A fitted model's guesses (not simulated directly).

When Dy4B4O11I2 [C2/c] is calculated with ML-r2SCAN, the energy difference between the first and second conduction bands is 0.00 eV.
When HgBi2F8 [I4/mmm] is calculated with ML-r2SCAN, the energy difference between the first and second conduction bands is 1.37 eV.
When Mg2Cd6HgS9 [P-42m] is calculated with ML-r2SCAN, the energy difference between the first and second conduction bands is 1.47 eV.
When H3AlO3 [P32] is calculated with ML-r2SCAN+rVV10, the energy difference between the first and second conduction bands is 2.28 eV.
When H14C17Se2N4O12 [P21/c] is calculated with ML-r2SCAN, the energy difference between the first and second conduction bands is 0.00 eV.
When PbCSbH6Br3 [Pm] is calculated with ML-r2SCAN+rVV10, the energy difference between the first and second conduction bands is 0.32 eV.
When KTlHgCl6 [P312] is calculated with ML-r2SCAN+rVV10, the energy difference between the first and second conduction bands is 2.21 eV.
We ran ML-r2SCAN+rVV10 on HfZrBr2N2 [Pc] and found that its energy difference between the first and second conduction bands is 0.36 eV.
We ran ML-r2SCAN on Ba3Th2HfP6 [C2/m] and found that its energy difference between the first and second conduction bands is 0.72 eV.
We ran ML-r2SCAN+rVV10 on Fr2H2Po [C2/c] and found that its energy difference between the first and second conduction bands is 0.27 eV.
We ran ML-r2SCAN+rVV10 on C6H6ClN3O2 [Pc] and found that its energy difference between the first and second conduction bands is 0.00 eV.
We ran ML-r2SCAN on Li4SiB2S2O9F8 [P1] and found that its energy difference between the first and second conduction bands is 1.28 eV.